Q: What does ML-r2SCAN give for the (001) surface of CaRuS4 [Pbcn]?
A: The VBM depth below vacuum is 5.25 eV.

Task: estimate the ML-r2SCAN result for the (111) facet of Y₃Sn₂Pt₃ [P4/mmm, No. 123].
Answer: vacuum work function 3.64 eV

Task: estimate the ML-HSE06 result for K₂BaBi₂O₇ [I4/mmm, No. 139].
Answer: predicted E_gap 1.34 eV

Task: estimate the ML-HSE06 + spin-orbit coupling result for the junction between In₀.₃₇₅Ga₀.₆₂₅As₀.₉₃₇₅Sb₀.₀₆₂₅ and InₓAl₁₋ₓP (x = 0.1875) on Ge(110) (remark: this method failed a lab check).
Answer: Ec(In₀.₁₈₇₅Al₀.₈₁₂₅P) - Ec(In₀.₃₇₅Ga₀.₆₂₅As₀.₉₃₇₅Sb₀.₀₆₂₅) 0.27 eV

Q: What does ML-r2SCAN give for NiCO3 [Pmmn] (remark: without LO-TO splitting)?
A: The highest phonon wavenumber at q = 0 (without LO–TO splitting) is 1501 cm^-1.

Task: estimate the ML-r2SCAN result for amorphous Hf₂₈Nb₅.₄Al₂.₉O₄₃.₃N₂₀.₄ (remark: a learned potential made the glass).
Answer: dielectric constant κ (static) 23.2

Task: estimate the ML-r2SCAN result for LaPdGeSi [Cmcm, No. 63].
Answer: shear modulus G 51 GPa

Q: What does ML-r2SCAN give for La₃Ga₂Al₄ [C2/m, No. 12]?
A: The plasma frequency is 3.09 eV.

Q: What does ML-r2SCAN give for the crystalline W₃TaC₄/a-HfO₂ interface, interfacial oxygen 2 nm⁻² (remark: a learned potential made the glass)?
A: The work of separation with slabs frozen at the interface geometry is 3.40 J/m^2.

Task: estimate the ML-r2SCAN result for the Au₃Mo/a-Al₂O₃ interface (remark: a learned potential made the glass).
Answer: work of separation with slabs frozen at the interface geometry 0.70 J/m^2

Task: estimate the ML-r2SCAN+rVV10 result for Sn₄Te₃Se [P3₂21, No. 154].
Answer: electron band mass 0.218 mₑ

Task: estimate the ML-TASK result for Li2In4AlAs3Se4 [I-4m2].
Answer: predicted E_gap 1.80 eV

Q: What does ML-r2SCAN give for LiNiPd₂ [P4/mmm, No. 123]?
A: The plasma frequency is 5.62 eV.

Task: estimate the ML-r2SCAN+rVV10 result for Ia3̄ Lu₂O₃(110) covered by P4/nmm BaHfN₂(001) (remark: this method failed a lab check).
Answer: work per unit area to separate the interface into two free surfaces 1.38 J/m^2

Task: estimate the ML-r2SCAN result for the (0001) facet of Pt₂Bi₃ [R3̄c, No. 167].
Answer: vacuum work function 4.08 eV

Q: What does ML-r2SCAN give for Ca-Zr glass (39 at.% Zr, balance Ca) (remark: a learned potential made the glass; the modulus is about 15% above a fully relaxed glass's)?
A: The elastic modulus is 24.3 GPa.